film of Al (110) on Ti2Se (100) by ML-r²SCAN+rVV10 -> work function difference (Al minus Ti2Se) 0.3 eV